Estimated by a model fitted to DFT

| crystal | theory | work of separation (WoS) [J m⁻²] |
|---|---|---|
| Pb(111)/FePd(001) | ML-estimated r²SCAN+rVV10 | 2.34 |
| P21/c Co2Al9(101) on Fm-3m AcH2(111) | ML-estimated r²SCAN+rVV10 | 1.67 |
| YRh2(110)/Ag(100) | ML-estimated r²SCAN+rVV10 | 2.47 |
| BiInO3(100)/cubic CsPbBr3(110) | ML-estimated r²SCAN+rVV10 | 0.68 |